# Machine-learning estimates for materials that may not exist (not calculations)

Calculations on SrSnO3/PbHf0.75Ti0.25O3 on KTa0.5Sb0.5O3(001) with an ML model of a dielectric-dependent hybrid + SOC (remark: this method failed a lab check) yield a valence band step from PbHf$_{0.75}$Ti$_{0.25}$O$_3$ to SrSnO$_3$ of -1.6 eV.